Li<sub>3</sub>Mg<sub>2</sub>InAu<sub>3</sub> (Pmmn, #59); ML-r2SCAN; predicted band gap: 0.0 eV